Estimates, from a fitted model

For each compound: ML-estimated band gap [eV]; ML-estimated electronic dielectric constant; ML-estimated highest phonon frequency [cm⁻¹]
ZrSi₂H₂N₄, 4.0 4.29 2280
TlHoSe₂ (thallium holmium selenide), 1.5 7.8 165
Ta11(CdO6)5, 3.8 4.86 881
Ba₂.₄Hg₀.₆BPS₇, 2.9 4.80 869
Ge₀.₄₈Sn₀.₅₂S, 1.4 11.4 315
AlAs₀.₇₆P₀.₂₄, 2.1 7.9 421
BaCoCuSe3, 0.77 8.3 250
Rb₄Zr₃O₁₄ (rubidium zirconium oxide), 4.7 2.84 885
CsSb₄Te₆, 0.49 28.7 161
P₀.₈Sb₀.₂, 0.45 13.7 443
Sn2SbS0.8Se1.2I3, 1.5 9.1 258
AgGa₀.₈₈In₀.₁₂Se₂ (silver gallium indium selenide), 1.7 7.0 257
LiGaSiSe₄ (I4̄, tetragonal), 3.1 5.7 433
K₂Si₂Se₅ (Pna2₁, orthorhombic), 2.9 4.31 506
NaNiAgO₄ (sodium nickel silver oxide), 1.0 6.3 707
BaNaAl₃O₆ (barium sodium aluminum oxide), 6.0 2.80 931